Surrogate-model predictions

At the ML-predicted r2SCAN+rVV10 level, body-centered tetragonal indium (101) deposited on orthorhombic CsCuO (110) (remark: this method failed a lab check: work of separation) shows a work of separation of 0.34 J/m².
According to ML-predicted r2SCAN+rVV10, a film of rhenium (0001) on anti-CdI2-structured diniobium carbide (01−11) (remark: this method has passed no lab check, and failed one on pairs that react) has a work of separation of 4.49 J/m².